YIr/c-BN (001) Schottky junction by ML-r2SCAN with HSE06 band edges (remark: this method failed a lab check) -> Schottky barrier height for electrons 3.6 eV
Ti3Ir/Si (110) Schottky junction, with segregated In by ML-r2SCAN with HSE06 band edges (remark: this method failed a lab check) -> Schottky barrier height for electrons 0.4 eV
HfSi2/AlGaN2 (10-10) Schottky junction by ML-r2SCAN with HSE06 band edges (remark: this method failed a lab check) -> Schottky barrier height for electrons 1.4 eV
YAs on 6H-SiC(0001) by ML-r2SCAN with HSE06 band edges (remark: this method failed a lab check) -> Schottky barrier height for electrons 1.3 eV
Rh3Se8/diamond (001) Schottky junction by ML-r2SCAN with HSE06 band edges (remark: this method failed a lab check) -> Schottky barrier height for electrons 4.0 eV
PdBi2 on AlN(000-1) by ML-r2SCAN with HSE06 band edges (remark: this method failed a lab check) -> Schottky barrier height for electrons 3.5 eV
SrSi/CdTe (001) Schottky junction by ML-r2SCAN with HSE06 band edges (remark: this method failed a lab check) -> Schottky barrier height for electrons -0.1 eV
PdCu/InP (110) Schottky junction by ML-r2SCAN with HSE06 band edges (remark: this method failed a lab check) -> Schottky barrier height for electrons 0.4 eV
Ni2In3/Ga2AsSb (110) Schottky junction by ML-r2SCAN with HSE06 band edges (remark: this method failed a lab check) -> Schottky barrier height for electrons 0.2 eV
LaSe/3C-SiC (001) Schottky junction by ML-r2SCAN with HSE06 band edges (remark: this method failed a lab check) -> Schottky barrier height for electrons 0.7 eV
IrO2 on SiGe(001) by ML-r2SCAN with HSE06 band edges (remark: this method failed a lab check) -> Schottky barrier height for electrons 0.7 eV
TiIr3/β-Ga2O3 (-201) Schottky junction by ML-r2SCAN with HSE06 band edges (remark: this method failed a lab check) -> Schottky barrier height for electrons 0.2 eV
NbSi2 on β-Ga2O3(010) by ML-r2SCAN with HSE06 band edges (remark: this method failed a lab check) -> Schottky barrier height for electrons 0.4 eV
ZrRu2/Si (001) Schottky junction, with segregated Be by ML-r2SCAN with HSE06 band edges (remark: this method failed a lab check) -> Schottky barrier height for electrons 0.4 eV
TaSi2/Ge (001) Schottky junction by ML-r2SCAN with HSE06 band edges (remark: this method failed a lab check) -> Schottky barrier height for electrons 0.6 eV
CaSi/N-terminated diamond (001) Schottky junction by ML-r2SCAN with HSE06 band edges (remark: this method failed a lab check) -> Schottky barrier height for electrons 3.1 eV
CuS2 on SiGe(001) by ML-r2SCAN with HSE06 band edges (remark: this method failed a lab check) -> Schottky barrier height for electrons 0.4 eV
HfW2/GaN (000-1) Schottky junction by ML-r2SCAN with HSE06 band edges (remark: this method failed a lab check) -> Schottky barrier height for electrons 0.5 eV
PtTe/InAs (001) Schottky junction by ML-r2SCAN with HSE06 band edges (remark: this method failed a lab check) -> Schottky barrier height for electrons -0.3 eV
Re/Si (110) Schottky junction, with segregated Ca by ML-r2SCAN with HSE06 band edges (remark: this method failed a lab check) -> Schottky barrier height for electrons 0.3 eV
WB/Si (001) Schottky junction by ML-r2SCAN with HSE06 band edges (remark: this method failed a lab check) -> Schottky barrier height for electrons 0.6 eV
ScAg on 3C-SiC(110) by ML-r2SCAN with HSE06 band edges (remark: this method failed a lab check) -> Schottky barrier height for electrons 0.5 eV
Nb3Ga2/GaN (000-1) Schottky junction by ML-r2SCAN with HSE06 band edges (remark: this method failed a lab check) -> Schottky barrier height for electrons 1.1 eV
FeB4/Si (111) Schottky junction, with segregated Pd by ML-r2SCAN with HSE06 band edges (remark: this method failed a lab check) -> Schottky barrier height for electrons 0.6 eV